Estimates, from a fitted model

For each compound: ML-estimated E_g [electronvolts]; ML-estimated static relative permittivity; ML-estimated volume per atom [Å³]
Cd3N2: 0.41 19 15.48
Sn0.5Al0.5O2: 4.63 11 10.38
Mn0.45Zn0.55SiN2: 3.82 10 10.80
AgAlBr4: 4.56 5.1 31.6
PrSi3N5: 4.24 13 11.77
EuAg2SiTe4: 1.35 14 29.4
Ba8Ge4S15: 3.17 14 27.1
Pr6TeO12: 3.81 18 15.01
Nd3Mo2O10: 3.30 16 13.79
GdBi3(ScO3)4: 3.21 43 13.45
CsKAl4Pd2Cl18: 2.63 4.3 28.4
MnIn1.2Sm0.8PbS5: 1.38 31 22.4
AgZnGaS3: 2.70 9 20.9
Sr2Ni0.1Zn0.9SO6: 4.95 12 12.55
Nd5Sn2Bi6Cl3O19: 2.85 25 16.23
PrP6: 0.74 15 20.8
Tl2Co3S4: 1.03 20 19.77
InCu6BiSe4: 0.73 18 19.34
GdCrOSe2: 0.77 19 18.04
RbEuTe2: 1.22 9 38.5
Tl0.76Sb1.24S0.003: 0.16 56 30.0
tetragonal Na2CdSiS4 [#82]: 3.31 9 23.1
Cs3Tb3CO8: 4.65 13 18.50
BaCs2Se2: 3.59 9 41.9
CsLu7O11: 5.15 15 14.67
Na3SeNO3: 4.16 6.6 14.41
RbEr2Ag3Se5: 1.78 14 25.3
Ca2Si0.9Ge0.1O4: 6.37 9 13.13
C0.9Ga0.1N1.15: 4.77 3.9 16.43
SrRb2Ta2O7: 3.82 35 15.13
H0.1PbClF0.9: 4.58 37 20.4
B0.85Bi0.15Br3 [P63/m]: 3.02 5.6 29.9